# Properties predicted by machine learning for known or invented materials (not calculations)

1. Ti6NP2 (R-3, no. 148): ML-r2SCAN shear modulus μ 97 GPa
2. (001)-oriented Hf2Te surface (C2/m, no. 12): ML-RPBE ΔE_S (RPBE) -2.3 eV
3. amorphous SiO2/HfO2 with an oxide layer of 75% Gd and 25% In: ML-r2SCAN (remark: a learned potential made the glass; this method failed a lab check; the HfO2 is largely crystalline) threshold voltage shift ΔVth -0.37 V
4. Cu(111)/single-layer MoSe2: ML-r²SCAN+rVV10 unrelaxed interfacial cleavage energy 0.9 J m⁻²
5. monoclinic SrBi2O4(100) contacted by B27-TiB(001), coincidence cell 2: ML-r²SCAN+rVV10 with HSE06 band edges (remark: this method failed a lab check) electron injection barrier 0.2 eV
6. Er/AlN(0001) interface: ML-r2SCAN interfacial energy 0.0 J m⁻²
7. Zn3SeS2 (Cc, no. 9), point defect Li_Zn: ML-r²SCAN with HSE06 band edges (remark: further charges may be stable) ε(0/-1) − Ev 0.2 eV
8. VLiSeS (P63mc, no. 186): ML-r²SCAN+rVV10 shear modulus μ 44 GPa